Estimates, from a fitted model

Columns: ML-estimated formation enthalpy [eV atom⁻¹]; ML-estimated bulk modulus [GPa]; ML-estimated melting point [K]; ML-estimated Vickers hardness [gigapascals]; ML-estimated atomic volume [Å³/atom]
Ir2O5, -0.72, 243, 1500, 13.7, 11.08
trigonal Cr(HO)2 (P-3m1, no. 164), -1.42, 52, 970, 4.43, 8.24
RuP3, -0.58, 165, 1700, 13.1, 15.21
Ba3CsH7, -0.55, 20.9, 1000, 1.81, 21.2
Mo1.55Pt2.45, -0.29, 282, 2100, 4.42, 14.98
Ag4Zr3Se14, -0.73, 48.0, 1100, 1.69, 23.5
Zn2O6, -0.66, 71, 820, 3.58, 11.35
IrFe3, -0.07, 176, 1800, 3.56, 12.90
tetragonal HoIO (P4/nmm, no. 129), -3.01, 40.6, 1700, 3.10, 23.4
HZnN, -0.26, 56, 980, 4.04, 11.40
LaGaFe2, -0.27, 83, 1300, 5.6, 18.65
MgBi, -0.27, 35.3, 750, 1.02, 29.1
Er3In9Sb2S21, -0.98, 52, 1200, 2.35, 22.5
monoclinic Hg2P6 (P21/c, no. 14), -0.02, 47.8, 900, 3.31, 21.1
FeAg2SnTe4, -0.14, 39.2, 870, 1.47, 30.6
NdCoGa5, -0.47, 91, 1300, 3.98, 17.74
Rb6Mn7Cl26, -1.63, 16.1, 680, 1.03, 26.7
H2Se2O7, -0.76, 18.9, 350, 1.81, 12.56
tetragonal RbC (I41/acd, no. 142), 0.00, 16.9, 860, 1.13, 29.5
YbPb2, -0.51, 44.6, 1100, 0.90, 29.1
lithium hexafluoroferrate, -2.95, 56, 950, 2.83, 10.23
CsBrF2, -1.86, 14.5, 500, 0.69, 24.4
YBa2AlO5, -3.44, 103, 2100, 6.7, 16.16
Al2Os3O9, -1.83, 248, 1800, 14.7, 10.10